Estimates for ideal, clean interfaces

YOF(0001) covered by TiN(001); estimated r²SCAN+rVV10 (remark: this method failed a lab check: a work of adhesion's change between two substrates); work of separation 0.57 J/m²
orthorhombic PtGe(011)/hexagonal Hf(10-11) junction; estimated r²SCAN+rVV10; work of separation 3.66 J/m²
B2 HoMg(100)/cubic Sc₄C₃(110) junction; estimated r²SCAN+rVV10 (remark: this method failed a lab check: work of separation); work of separation 2.55 J/m²
rhombohedral CaGa₂As₂(11-20)/cubic CdS(110) junction; estimated r²SCAN+rVV10; work of separation 0.76 J/m²
half-Heusler YPtSb(110)/monoclinic TiS₃(10-1) junction; estimated r²SCAN+rVV10; work of separation 1.24 J/m²
P-6m2 MoP(10-11) on P-31c Ti3O(10-11); estimated r²SCAN+rVV10; work of separation 4.16 J/m²
hexagonal Co(0001)/cubic BaSnO₃(110) junction; estimated r²SCAN+rVV10 (remark: this method failed a lab check: work of separation); work of separation 2.16 J/m²
tetragonal BiOBr(001)/tetragonal AlInAs₂(100) [zincblende (110)] junction; estimated r²SCAN+rVV10; work of separation 0.19 J/m²
tetragonal Cu₂ZnGeS₄(001)/cubic LaN(100) junction; estimated r²SCAN+rVV10; work of separation 1.42 J/m²
cubic TbHg(100)/tetragonal Hf₅Te₄(100) junction; estimated r²SCAN+rVV10; work of separation 1.7 J/m²
P-4m2 InGaAs2(001) [zincblende (100)] on P4/nmm ThOTe(001); estimated r²SCAN+rVV10; work of separation 0.53 J/m²
trigonal Ag₂F(10-10)/orthorhombic SrN₆(001) junction; estimated r²SCAN+rVV10 (remark: this method failed a lab check: work of separation); work of separation 0.76 J/m²
P63/mmc Ho(10-10) on Pm-3m Pd3Sn(100); estimated r²SCAN+rVV10; work of separation 4.22 J/m²
orthorhombic Sr₃GeO(100)/orthorhombic GdAlO₃(100) junction; estimated r²SCAN+rVV10; work of separation 0.9 J/m²
tetragonal InGaP₂(100) [zincblende (110)]/orthorhombic SrSnO₃(001) junction; estimated r²SCAN+rVV10; work of separation 1.49 J/m²
orthorhombic RuB₂(100)/α-B₆O(0001) junction; estimated r²SCAN+rVV10 (remark: this method failed a lab check: work of separation); work of separation 4.09 J/m²